Estimates, from a fitted model

Table. ML-estimated atomic volume Ω [Å³ per atom].
Nb2Ni21B6 is 10.02
CTeOF<sub>3</sub> is 16.82
Tl2NaVBr6 is 30.5
cubic La<sub>0.06</sub>Nd<sub>2.94</sub>Sn<sub>13</sub>Rh<sub>4</sub> [Pm-3n] is 22.7
YbNi is 18.94
KBa<sub>2</sub>Nb<sub>3</sub>O<sub>10</sub> is 14.77
CsNiAgC<sub>4</sub>N<sub>4</sub> is 20.4
H<sub>16</sub>PdGe<sub>6</sub>I<sub>2</sub>N<sub>2</sub> is 15.30